Machine-learning estimates for real and hypothetical materials

According to ML-r²SCAN with HSE06 band edges, a Li_i center in germanium oxide (#60) (under the most favorable growth conditions for the defect) (remark: further charges may be stable) has a defect formation energy with E_F halfway between the VBM and CBM of 0.5 eV.
According to ML-r²SCAN+rVV10, Sn2SrBaSe3S (#2) (remark: without LO-TO splitting) has a highest phonon wavenumber at q = 0 (without LO–TO splitting) of 261 1/cm.
At the ML-r²SCAN level, molybdenum rhenium oxide (Mo2ReO8) (#12) (temperature: 300) shows a direction-averaged phonon thermal conductivity of the isotopically pure crystal at 300 K from the Boltzmann transport equation with r2SCAN of 6 W/m-K.
According to ML-r²SCAN+rVV10, the YF3(111)–Mg(0001) interface (remark: this method failed a lab check) has an ideal work of separation (W_sep) of 0.5 J m⁻².
At the ML-r²SCAN level, the ScH2/c-BN(110) interface shows an interface energy per unit area of 2.5 J m⁻².
According to ML-r²SCAN, gadolinium indium cobalt silicide (Gd9In2Co2Si8) (#12) has a formation energy from the elements of -0.7 eV atom⁻¹.
At the ML-r²SCAN level, the (213) surface of BaNi2N2 (I4/mcm) shows a WF of 2.9 eV.
At the ML-r²SCAN+rVV10 level, AsTe2 (P-3m1) shows a shear modulus of 14 GPa.